Estimates for ideal, clean interfaces

estimated r²SCAN+rVV10 predicts that rhombohedral MgCN2(01-12) on a cubic C(111) substrate has a work of separation of 1.99 J/m². estimated r²SCAN+rVV10 predicts that C2/c CaAl4O7(100) on I-4 InPS4(100) has a work of separation of 0.68 J/m². estimated r²SCAN+rVV10 gives orthorhombic perovskite NaMgF3(010) on a cubic CaO(100) substrate a work of separation of 0.7 J/m². estimated r²SCAN+rVV10 predicts that Cmc21 WP2(010) on P63/mmc Ti2AlN(0001) has a work of separation of 3.53 J/m². estimated r²SCAN+rVV10 predicts that I41md TaAs(103) on Pm-3m YMg(110) has a work of separation of 2.41 J/m². estimated r²SCAN+rVV10 predicts that Fm-3m Rh(100) on P63/mmc K3Bi(10-10) (remark: this method failed a lab check: work of separation) has a work of separation of 1.48 J/m². estimated r²SCAN+rVV10 gives P21/c La2SiO5(100) on I-42d CaGeN2(110) a work of separation of 1.4 J/m². estimated r²SCAN+rVV10 predicts that hexagonal CdSe(10-10) on a trigonal BaMg2As2(10-11) substrate has a work of separation of 0.61 J/m². estimated r²SCAN+rVV10 predicts that cubic BeSe(110) on an orthorhombic InPO4(011) substrate has a work of separation of 1.27 J/m². estimated r²SCAN+rVV10 predicts that P21/c HfO2(10-1) on R-3m NaErS2(0001) has a work of separation of 0.69 J/m². estimated r²SCAN+rVV10 gives Pm-3m LaMg(110) on Pnma FeB(001) a work of separation of 2.69 J/m². estimated r²SCAN+rVV10 predicts that tetragonal Cu2ZnGeS4(110) on a cubic Y2Ti2O7(100) substrate has a work of separation of 0.71 J/m². estimated r²SCAN+rVV10 gives hexagonal Co(0001) on an orthorhombic PtGe2(101) substrate a work of separation of 2.94 J/m². estimated r²SCAN+rVV10 predicts that Cd(0001) on SnO2(110) (rutile structure) (remark: this method failed a lab check: a work of adhesion's change between two substrates) has a work of separation of 1.1 J/m². estimated r²SCAN+rVV10 gives orthorhombic IrSi(011) on a hexagonal Nb3Te4(10-10) substrate a work of separation of 1.76 J/m². estimated r²SCAN+rVV10 gives cubic ScB12(100) on a hexagonal GaN(10-10) substrate (remark: this method failed a lab check: work of separation) a work of separation of 2.86 J/m².